These calculated values have been blurred a little, so none is exact

monoclinic HfO2 [P2_1/c], interstitial F paired with N on the O site (F_{i}–N_{O}) by approximate DFT-HSE06 (remark: N_O–F_i(0) can rearrange into a lower defect; N_O–F_i can rearrange into a lower defect; F_i can rearrange into a lower defect) -> binding energy (positive if they attract) (N_O(+1) + F_i(-1) → N_O–F_i(0)) 1.64 eV
α-quartz SiO2, Au_{i} migration, 1- charge state by approximate DFT-HSE06 -> migration barrier (along [0 0 1]) 0.49 eV
sinoite (Si2N2O), N vacancy paired with Al on the Si site (V_{N}–Al_{Si}) by approximate DFT-HSE06 (remark: Al_Si–v_N(+2) can rearrange into a lower defect; Al_Si–v_N can rearrange into a lower defect) -> transition level below conduction band (+2/0) 5.29 eV
A-type La2O3, Y on the La site paired with Sr on the La site (Y_{La}–Sr_{La}) by approximate DFT-HSE06 (remark: the host may rearrange around Sr_La–Y_La(+1)) -> binding energy (positive if they attract) (Sr_La(0) + Y_La(+1) → Sr_La–Y_La(+1)) 0.17 eV
zinc blende SiC, interstitial H paired with the Si vacancy (H_{i}–V_{Si}) by approximate DFT-HSE06 (remark: v_Si–H_i can rearrange into a lower defect; v_Si can rearrange into a lower defect) -> binding energy (positive if they attract) (Fermi level at mid-gap) 3.26 eV
MgO, N_{i} migration, 1+ charge state, unpaired electrons: 2 by approximate DFT-HSE06 -> migration barrier (in all three dimensions) 2.16 eV
monoclinic HfZrO4 [Pc], Ta on the Hf site paired with La on the Zr site (Ta_{Hf}–La_{Zr}), ordered alloy by approximate DFT-HSE06 -> binding energy (positive if they attract) (La_Zr(-1) + Ta_Hf(0) → La_Zr–Ta_Hf(-1)) 0.2 eV
wurtzite GaN [P63mc], As on N's site next to Fe on Ga's site by approximate DFT-HSE06 -> binding energy (positive if they attract) (As_N(+1) + Fe_Ga(0) + h⁺ → As_N–Fe_Ga(+2)) 1.08 eV
molybdenite (MoS2) [P6_3/mmc], Se on the S site paired with Re on the Mo site (Se_{S}–Re_{Mo}) by approximate DFT-HSE06 -> transition level above valence band (0/-1) 1.35 eV
monoclinic ZrO2 [P21/c], Mg on Zr's site next to Ta on Zr's site by approximate DFT-HSE06 (remark: the host may rearrange around Mg_Zr–Ta_Zr(+2); the host may rearrange around Mg_Zr–Ta_Zr(+1)) -> transition level below conduction band (+2/+1) 4.85 eV
beta-Ga2O3, N on the O site paired with Mg on the Ga site (N_{O}–Mg_{Ga}) by approximate DFT-HSE06 -> binding energy (positive if they attract) (Mg_Ga(-1) + N_O(+4) → Mg_Ga–N_O(+3)) 1.83 eV
ZnTe, Zn vacancy paired with Al on the Zn site (V_{Zn}–Al_{Zn}) by approximate DFT-HSE06 -> binding energy (positive if they attract) (Fermi level at mid-gap) 0.29 eV